Estimates for ideal, clean interfaces

{"formula": "W (110) [Pm-3n] on TaN (10-10) [P-62m]", "xc": "estimated r2SCAN+rVV10", "work of separation [J/m²]": 4.91}
{"formula": "Fm-3m Ni(111) on C2/m SrBi2O4(100)", "xc": "estimated r2SCAN+rVV10", "remark": "this method failed a lab check: work of separation", "work of separation [J/m²]": 0.86}
{"formula": "P4/nmm TaMoN(001) on R-3m Ti8C5(01-12)", "xc": "estimated r2SCAN+rVV10", "work of separation [J/m²]": 4.22}
{"formula": "cubic HoTl (111) on hexagonal Be (0001)", "xc": "estimated r2SCAN+rVV10", "work of separation [J/m²]": 2.18}
{"formula": "cubic MgAu (100) on tetragonal Sn (110)", "xc": "estimated r2SCAN+rVV10", "work of separation [J/m²]": 1.6}
{"formula": "TiAl (101) on a MgTiO3 (10−14) substrate", "xc": "estimated r2SCAN+rVV10", "remark": "this method failed a lab check: a work of adhesion's change between two substrates", "work of separation [J/m²]": 1.67}
{"formula": "Fm-3m TbAs(100) on P43212 ZnP2(001)", "xc": "estimated r2SCAN+rVV10", "remark": "this method failed a lab check: work of separation", "work of separation [J/m²]": 0.76}
{"formula": "cubic ScPt (110) on orthorhombic Ca2Si (100)", "xc": "estimated r2SCAN+rVV10", "remark": "this method failed a lab check: work of separation", "work of separation [J/m²]": 1.39}
{"formula": "TaN (10-10) [P-6m2] on orthorhombic Te2SO7 (010)", "xc": "estimated r2SCAN+rVV10", "remark": "this method failed a lab check: work of separation", "work of separation [J/m²]": 0.58}
{"formula": "P-3m1 BaMg2As2(0001) on P42/mnm TiO2(100)", "xc": "estimated r2SCAN+rVV10", "work of separation [J/m²]": 0.73}
{"formula": "tetragonal TaO2 (100) on SiO2 (100) [I-42d]", "xc": "estimated r2SCAN+rVV10", "remark": "this method failed a lab check: work of separation", "work of separation [J/m²]": 2.84}
{"formula": "orthorhombic BaCu2S2 (101) on trigonal Pr2O3 (01-11)", "xc": "estimated r2SCAN+rVV10", "work of separation [J/m²]": 1.24}
{"formula": "Fm-3m NbN(100) on Pm-3m SrHg(110)", "xc": "estimated r2SCAN+rVV10", "work of separation [J/m²]": 1.26}
{"formula": "F-43m ZnS(110) on P4/nmm BaHfN2(001)", "xc": "estimated r2SCAN+rVV10", "work of separation [J/m²]": 0.61}
{"formula": "orthorhombic AgCd2GaS4 (100) on hexagonal CdS (11-20)", "xc": "estimated r2SCAN+rVV10", "work of separation [J/m²]": 1.11}
{"formula": "rhombohedral BiAlO3 (11-20) on cubic Mg2Ge (110)", "xc": "estimated r2SCAN+rVV10", "work of separation [J/m²]": 1.88}
{"formula": "hexagonal Zr2InN (0001) on hexagonal BN (0001)", "xc": "estimated r2SCAN+rVV10", "remark": "this method failed a lab check: work of separation", "work of separation [J/m²]": 0.45}
{"formula": "cubic HfRu (110) on cubic BAs (100)", "xc": "estimated r2SCAN+rVV10", "remark": "this method failed a lab check: work of separation", "work of separation [J/m²]": 3.19}
{"formula": "TaN (10-10) [P-6m2] on cubic K2Te (111)", "xc": "estimated r2SCAN+rVV10", "remark": "this method failed a lab check: work of separation", "work of separation [J/m²]": 0.39}
{"formula": "Fm-3m Ag(100) on P63/mmc Pt2B(10-10)", "xc": "estimated r2SCAN+rVV10", "work of separation [J/m²]": 2.44}
{"formula": "cubic ZnAl2O4 (100) on orthorhombic CaZrO3 (010)", "xc": "estimated r2SCAN+rVV10", "work of separation [J/m²]": 2.61}
{"formula": "cubic ZnGa2O4 (100) on rhombohedral LiCoO2 (10-14)", "xc": "estimated r2SCAN+rVV10", "work of separation [J/m²]": 1.77}
{"formula": "tetragonal TaAs (103) on orthorhombic Rb2P3 (111)", "xc": "estimated r2SCAN+rVV10", "remark": "this method failed a lab check: work of separation", "work of separation [J/m²]": 0.77}
{"formula": "tetragonal IrO2 (100) on orthorhombic Sr2SnS4 (100)", "xc": "estimated r2SCAN+rVV10", "remark": "this method failed a lab check: work of separation", "work of separation [J/m²]": 1.1}